Surrogate-model predictions

We ran surrogate r²SCAN+rVV10 on CuAl(11-2) covered by HgIn(01-12) and found that its separation work is 1.8 J m⁻².
When P4/mmm FePt(100) on P21/c As2S3(010) is calculated with surrogate r²SCAN+rVV10 (remark: this method failed a lab check: work of separation), the separation work is 2.3 J m⁻².
When HfMo2(110) covered by Ir(110) is calculated with surrogate r²SCAN+rVV10, the separation work is 6.9 J m⁻².
When trigonal La2O3(0001) covered by GdTaO4(010) is calculated with surrogate r²SCAN+rVV10, the separation work is 1.4 J m⁻².
When Bi2Sn2O7(110) covered by GeAsSe(001) is calculated with surrogate r²SCAN+rVV10, the separation work is 0.2 J m⁻².
When Cmmm Ta5B6(010) on Cmcm TaB(111) is calculated with surrogate r²SCAN+rVV10, the separation work is 5.6 J m⁻².
We ran surrogate r²SCAN+rVV10 on ScGe(001) covered by Pd(100) and found that its separation work is 3.9 J m⁻².
We ran surrogate r²SCAN+rVV10 on Bi(01-12) covered by Ni(110) and found that its separation work is 2.6 J m⁻².
We ran surrogate r²SCAN+rVV10 on FeAl6(001) covered by Cr5B3(101) and found that its separation work is 4.5 J m⁻².
We ran surrogate r²SCAN+rVV10 on MgTe2(100) covered by Al(110) (remark: this method failed a lab check: work of separation) and found that its separation work is 0.7 J m⁻².
We ran surrogate r²SCAN+rVV10 on RbDyO2(10-14) covered by Ni2Ge(100) (remark: this method failed a lab check: work of separation) and found that its separation work is 1.3 J m⁻².
When GaAs(110) covered by Ti5Se4(100) is calculated with surrogate r²SCAN+rVV10 (remark: this method failed a lab check: work of separation), the separation work is 0.4 J m⁻².
When cubic GaN(110) covered by CuInO2(11-20) is calculated with surrogate r²SCAN+rVV10, the separation work is 1.4 J m⁻².
When SrF2(110) covered by CaTe(100) is calculated with surrogate r²SCAN+rVV10, the separation work is 0.5 J m⁻².
When Pb2ZrTiO6(110) [perovskite (100)] covered by Ta(110) is calculated with surrogate r²SCAN+rVV10 (remark: this method failed a lab check: work of separation), the separation work is 2.3 J m⁻².
When ThRh3(100) covered by MoGe2(001) is calculated with surrogate r²SCAN+rVV10, the separation work is 4.4 J m⁻².